Properties predicted by machine learning

ML-r2SCAN with hybrid band edges run on Ta0.7Hf0.3O2.35/Si gate stack (remark: a learned potential made the glass; this method failed a lab check) finished: ΔE_c (Ta0.7Hf0.3O2.35 minus Si) = 0.79 eV
ML-r2SCAN with hybrid band edges run on amorphous Nd0.8Hf0.2O1.6 on 4H-SiC (remark: a learned potential made the glass; this method failed a lab check; 4f levels left out) finished: ΔE_c (Nd0.8Hf0.2O1.6 minus 4H-SiC) = 0.02 eV
ML-r2SCAN with hybrid band edges run on Si0.7Zr0.3O2/InGaP2 gate stack (remark: a learned potential made the glass; this method failed a lab check) finished: ΔE_c (Si0.7Zr0.3O2 minus InGaP2) = 3.05 eV
ML-r2SCAN with hybrid band edges run on Ge2Lu2O7/4H-SiC gate stack (remark: a learned potential made the glass; this method failed a lab check) finished: ΔE_c (Ge2Lu2O7 minus 4H-SiC) = 0.14 eV
ML-r2SCAN with hybrid band edges run on B0.7Al0.3O1.5/InGaAs2 gate stack (remark: a learned potential made the glass; this method failed a lab check) finished: ΔE_c (B0.7Al0.3O1.5 minus InGaAs2) = 4.71 eV
ML-r2SCAN with hybrid band edges run on YO1.09N0.27/InGaSb2 gate stack (remark: a learned potential made the glass; this method failed a lab check) finished: ΔE_c (Y1O1.09N0.27 minus InGaSb2) = 2.21 eV
ML-r2SCAN with hybrid band edges run on amorphous Al0.6Sr0.4O0.79N0.34 on 4H-SiC (remark: a learned potential made the glass; this method failed a lab check) finished: ΔE_c (Al0.6Sr0.4O0.79N0.34 minus 4H-SiC) = 0.24 eV
ML-r2SCAN with hybrid band edges run on Ta0.8Si0.2O2.4/ML WSe2 gate stack (remark: a learned potential made the glass; this method failed a lab check) finished: ΔE_c (Ta0.8Si0.2O2.4 minus WSe2) = 0.28 eV
ML-r2SCAN with hybrid band edges run on amorphous La0.8Al0.2O1.5 on monolayer MoTe2 (remark: a learned potential made the glass; this method failed a lab check) finished: ΔE_c (La0.8Al0.2O1.5 minus MoTe2) = 3.13 eV
ML-r2SCAN with hybrid band edges run on Nd0.9In0.1O1.5/InSb gate stack (remark: a learned potential made the glass; this method failed a lab check; 4f levels left out) finished: ΔE_c (Nd0.9In0.1O1.5 minus InSb) = 2.61 eV
ML-r2SCAN with hybrid band edges run on Be0.9In0.1O1.05/GaN gate stack (remark: a learned potential made the glass; this method failed a lab check) finished: ΔE_c (Be0.9In0.1O1.05 minus GaN) = 1.50 eV
ML-r2SCAN with hybrid band edges run on B0.8Nd0.2O1.5/Ge gate stack (remark: a learned potential made the glass; this method failed a lab check; 4f levels left out) finished: ΔE_c (B0.8Nd0.2O1.5 minus Ge) = 4.10 eV
ML-r2SCAN with hybrid band edges run on Sm0.6Lu0.4O1.5/GaSb gate stack (remark: a learned potential made the glass; this method failed a lab check; 4f levels left out) finished: ΔE_c (Sm0.6Lu0.4O1.5 minus GaSb) = 2.06 eV
ML-r2SCAN with hybrid band edges run on Si0.7Dy0.3O1.13N0.48/ML MoSe2 gate stack (remark: a learned potential made the glass; this method failed a lab check; 4f levels left out) finished: ΔE_c (Si0.7Dy0.3O1.13N0.48 minus MoSe2) = 2.18 eV
ML-r2SCAN with hybrid band edges run on P2Si2O9/InAs gate stack (remark: a learned potential made the glass; this method failed a lab check) finished: ΔE_c (P2Si2O9 minus InAs) = 5.11 eV
ML-r2SCAN with hybrid band edges run on amorphous BeS on monolayer MoSe2 (remark: a learned potential made the glass; this method failed a lab check) finished: ΔE_c (BeS minus MoSe2) = 1.67 eV
ML-r2SCAN with hybrid band edges run on Si0.7La0.3O1.85/ML WS2 gate stack (remark: a learned potential made the glass; this method failed a lab check) finished: ΔE_c (Si0.7La0.3O1.85 minus WS2) = 2.66 eV
ML-r2SCAN with hybrid band edges run on NbO1.82N0.45/InGaAs2 gate stack (remark: a learned potential made the glass; this method failed a lab check) finished: ΔE_c (Nb1O1.82N0.45 minus InGaAs2) = 1.15 eV
ML-r2SCAN with hybrid band edges run on Pr0.9Ti0.1O0.94N0.4/SiGe gate stack (remark: a learned potential made the glass; this method failed a lab check; 4f levels left out) finished: ΔE_c (Pr0.9Ti0.1O0.94N0.4 minus SiGe) = 1.20 eV
ML-r2SCAN with hybrid band edges run on amorphous Si0.7Ga0.3O1.13N0.48 on GaN (remark: a learned potential made the glass; this method failed a lab check) finished: ΔE_c (Si0.7Ga0.3O1.13N0.48 minus GaN) = 2.39 eV
ML-r2SCAN with hybrid band edges run on amorphous Zr0.8Nb0.2O2.1 on monolayer MoS2 (remark: a learned potential made the glass; this method failed a lab check) finished: ΔE_c (Zr0.8Nb0.2O2.1 minus MoS2) = 1.34 eV
ML-r2SCAN with hybrid band edges run on Al0.9La0.1O0.91N0.39/GaAs gate stack (remark: a learned potential made the glass; this method failed a lab check) finished: ΔE_c (Al0.9La0.1O0.91N0.39 minus GaAs) = 1.86 eV
ML-r2SCAN with hybrid band edges run on DyTaO4/GaN gate stack (remark: a learned potential made the glass; this method failed a lab check; 4f levels left out) finished: ΔE_c (DyTaO4 minus GaN) = 1.61 eV
ML-r2SCAN with hybrid band edges run on Zn0.7Be0.3O/ML MoSe2 gate stack (remark: a learned potential made the glass; this method failed a lab check) finished: ΔE_c (Zn0.7Be0.3O1 minus MoSe2) = 0.90 eV
ML-r2SCAN with hybrid band edges run on Sc0.8Ti0.2Se1.6/Si gate stack (remark: a learned potential made the glass; this method failed a lab check) finished: ΔE_c (Sc0.8Ti0.2Se1.6 minus Si) = 0.79 eV
ML-r2SCAN with hybrid band edges run on Ga0.8Si0.2O1.6/ML MoTe2 gate stack (remark: a learned potential made the glass; this method failed a lab check) finished: ΔE_c (Ga0.8Si0.2O1.6 minus MoTe2) = -0.06 eV
ML-r2SCAN with hybrid band edges run on La0.5Sm0.5O1.09N0.27/Si gate stack (remark: a learned potential made the glass; this method failed a lab check; 4f levels left out) finished: ΔE_c (La0.5Sm0.5O1.09N0.27 minus Si) = 1.05 eV
ML-r2SCAN with hybrid band edges run on Al0.7Si0.3O1.2N0.3/4H-SiC gate stack (remark: a learned potential made the glass; this method failed a lab check) finished: ΔE_c (Al0.7Si0.3O1.2N0.3 minus 4H-SiC) = 1.25 eV
ML-r2SCAN with hybrid band edges, after melting in r2SCAN run on Al0.5Ti0.5O1.5N0.17/InGaAs2 gate stack (remark: this method failed a lab check) finished: ΔE_c (Al0.5Ti0.5O1.5N0.17 minus InGaAs2) = 1.76 eV
ML-r2SCAN with hybrid band edges, after melting in r2SCAN run on Zr0.8Hf0.2O1.45N0.36/Si gate stack (remark: this method failed a lab check) finished: ΔE_c (Zr0.8Hf0.2O1.45N0.36 minus Si) = 0.80 eV
ML-r2SCAN with hybrid band edges run on Nb0.9Ta0.1O2.5/4H-SiC gate stack (remark: a learned potential made the glass; this method failed a lab check) finished: ΔE_c (Nb0.9Ta0.1O2.5 minus 4H-SiC) = -0.17 eV
ML-r2SCAN with hybrid band edges run on amorphous GaO2 on SiGe3 (remark: a learned potential made the glass; this method failed a lab check) finished: ΔE_c (GaO2 minus SiGe3) = 0.08 eV